Estimates from a network trained on simulations for known or invented materials:

Formula & Space group & Method & Predicted band gap [eV] \\
\hline
V$_6$TaOsMg$_2$K$_4$F$_6$ & No. 156 & ML-r2SCAN+rVV10 & 0.00 \\